# Machine-learning estimates for materials that may not exist (not simulated directly)

Cs2O2 (Immm) was studied in ML-r²SCAN + spin-orbit coupling, where its VB spin splitting equals 0.0 meV.